Surrogate-model predictions

formula & space group & system & functional & result \\
\hline
wurtzite GaN & P63mc & interstitial gallium beside a missing nitrogen atom & ML-HSE06 & stabilization energy of the pair in v_N(+1) + Ga_i(+3) → v_N–Ga_i(+4) 0.17 eV \\
zinc-blende GaAs & - & C_As-Zr_Ga complex & surrogate HSE06 & binding energy of the neutral pair 1.84 eV \\
silicon & - & one Fe atom in an interstitial position with the Zn-on-Si substitution as its nearest neighbour & ML-predicted HSE06 & fixed-charge binding energy for Zn_Si(0) + Fe_i(+1) → Zn_Si–Fe_i(+1) 1.14 eV \\
β-Ga2O3 & - & complex of interstitial Ga and Ga at an interstitial site at nearest-neighbour separation & ML-estimated HSE06 & binding energy (positive if they attract) (Ga_i(+3) + Ga_i(+3) → Ga_i–Ga_i(+6)) -2.08 eV \\
zinc-blende InP & - & nearest-neighbor pair of N on the P site and substitutional Ga on the P sublattice & ML-HSE06 & charge-conserving binding energy for Ga_P(+1) + N_P(0) → Ga_P–N_P(+1) 0.4 eV \\
diamond-cubic Ge & Fd-3m & one Te atom in place of a host Ge atom in the first coordination shell of P on the Ge sublattice & ML-estimated HSE06 & pair binding energy for a Fermi level at mid-gap -0.41 eV \\
Hf0.5Zr0.5O2 in hafnia's polar orthorhombic form, with Hf and Zr in alternate (001) planes & - & Mg on Zr's site next to interstitial Cu & surrogate HSE06 & binding energy of the -1 complex 0.89 eV \\
cuprite Cu2O & - & nearest-neighbour configuration of one In atom in place of a host Cu atom and the K interstitial & ML-predicted HSE06 & binding energy for E_F pinned at mid-gap -0.13 eV \\
bixbyite In2O3 & - & P_O substitution paired with an extra, interstitial H atom & ML-predicted HSE06 & fixed-charge binding energy (q = +2) 0.15 eV \\
monoclinic HfO2 & P21/c & iodine substituting for oxygen paired with lutetium substituting for hafnium & ML-estimated HSE06 & complex binding energy, I_O(+3) + Lu_Hf(-1) → I_O–Lu_Hf(+2) 1.15 eV \\
4H-SiC & P63mc & complex of a single Cl atom replacing C and interstitial Cl at nearest-neighbour separation & ML-estimated HSE06 & binding energy, neutral complex from neutral partners 2.6 eV \\
wurtzite AlN & - & Fe on Al's site next to Te on N's site & ML-estimated HSE06 & binding energy (positive if they attract) (Fe_Al(+1) + Te_N(+2) → Fe_Al–Te_N(+3)) 0.75 eV \\
α-quartz SiO2 & - & interstitial Cu atom and substitutional Cu on the Si site on neighbouring sites & estimated HSE06 & complex binding energy, Cu_Si(0) + Cu_i(+1) → Cu_Si–Cu_i(+1) 3.19 eV \\
quartz-type GeO2 & - & Mg replacing a Ge atom paired with a Cr_i interstitial & estimated HSE06 & binding energy (positive if they attract) (Mg_Ge(-2) + Cr_i(+2) → Mg_Ge–Cr_i(0)) 4.08 eV \\
hexagonal La2O3 & - & Sr on La's site next to interstitial C & ML-estimated HSE06 & reaction energy gain for Sr_La(-1) + C_i(0) → Sr_La–C_i(-1) 0.26 eV \\
α-Al2O3 & R-3c & La_Al substitutional defect adjacent to one Sb atom in place of a host Al atom & surrogate HSE06 & fixed-charge binding energy for La_Al(0) + Sb_Al(-2) → La_Al–Sb_Al(-2) 0.64 eV \\
β-Si3N4 & P63/m & silicon substituting for nitrogen paired with zinc substituting for silicon & ML-predicted HSE06 & neutral-state association energy 6.06 eV \\
InGaZnO4 & P2/m & Fe substituting for Ga and a single Y atom replacing In side by side, an ordered alloy & ML-HSE06 & reaction energy gain for Fe_Ga(-1) + Y_In(0) → Fe_Ga–Y_In(-1) 0.08 eV \\
hafnon, HfSiO4 & - & substitutional Cl on the O site with Fe on the Hf sublattice as its nearest neighbour & ML-predicted HSE06 & energy lowering upon pairing, Cl_O(+1) + Fe_Hf(-2) → Cl_O–Fe_Hf(-1) 1.76 eV \\
2H-WS2 & - & niobium substituting for tungsten beside aluminum on the tungsten site & ML-predicted HSE06 & association energy for Al_W(-1) + Nb_W(-1) + h⁺ → Al_W–Nb_W(-1) -0.25 eV \\